According to ML-r²SCAN, BaPtZn (space group Pnma) has a lowest unscreened intraband plasma energy over electric-field directions of 2.97 eV.
At the ML-r²SCAN level, NiPtGe3 (space group C2/m) shows a lowest unscreened intraband plasma energy over electric-field directions of 3.74 eV.